Sc6Sr2Ni (No. 71) by ML-DFT-r2SCAN -> cohesive energy 3.55 eV atom⁻¹
SrMgGa2O5 (No. 61) by ML-DFT-r2SCAN -> cohesive energy 5.12 eV atom⁻¹
LaNi2Al2 (No. 139) by ML-DFT-r2SCAN -> cohesive energy 4.60 eV atom⁻¹
Pd14CuGa (No. 38) by ML-DFT-r2SCAN -> cohesive energy 4.14 eV atom⁻¹
Ir2Be (I4/mmm) by ML-DFT-r2SCAN -> cohesive energy 6.29 eV atom⁻¹
NiBa5N4 (Pca21) by ML-DFT-r2SCAN -> cohesive energy 3.94 eV atom⁻¹
KRbCa2La6O12 (No. 146) by ML-DFT-r2SCAN -> cohesive energy 6.12 eV atom⁻¹
ZrTi5Cu2S9O2 (No. 129) by ML-DFT-r2SCAN -> cohesive energy 5.33 eV atom⁻¹
PdSc2Te2 (No. 164) by ML-DFT-r2SCAN -> cohesive energy 4.43 eV atom⁻¹
C13H10BrN5O8 (No. 1) by ML-r2SCAN+rVV10 -> cohesive energy 4.81 eV atom⁻¹
La3ZrO (No. 12) by ML-r2SCAN+rVV10 -> cohesive energy 5.47 eV atom⁻¹
Sc2ZrRh4Zn (No. 166) by ML-DFT-r2SCAN -> cohesive energy 5.57 eV atom⁻¹
Ca2Zr2Sb2OH2 (No. 139) by ML-DFT-r2SCAN -> cohesive energy 4.44 eV atom⁻¹
ZnMo6C4 (No. 194) by ML-DFT-r2SCAN -> cohesive energy 6.01 eV atom⁻¹
IrGeS3 (No. 65) by ML-r2SCAN+rVV10 -> cohesive energy 4.53 eV atom⁻¹
Rh2TiGa (No. 123) by ML-DFT-r2SCAN -> cohesive energy 5.43 eV atom⁻¹
C16H26Cl2Ru4O4Pd (No. 2) by ML-r2SCAN+rVV10 -> cohesive energy 4.58 eV atom⁻¹
Na2ZnAu3Sn4 (P-4m2) by ML-DFT-r2SCAN -> cohesive energy 2.93 eV atom⁻¹
Ca3LaGe16 (No. 12) by ML-DFT-r2SCAN -> cohesive energy 3.93 eV atom⁻¹
Ba2Pd6InGa (R-3) by ML-DFT-r2SCAN -> cohesive energy 4.02 eV atom⁻¹
ordered Mg0.5Zn1.5Zr (No. 71) by ML-DFT-r2SCAN -> cohesive energy 3.13 eV atom⁻¹
Rb2CaZn2Se4 (No. 12) by ML-r2SCAN+rVV10 -> cohesive energy 3.39 eV atom⁻¹
MnInN2 (No. 122) by ML-DFT-r2SCAN -> cohesive energy 3.92 eV atom⁻¹
GaTiVP4 (No. 25) by ML-DFT-r2SCAN -> cohesive energy 4.36 eV atom⁻¹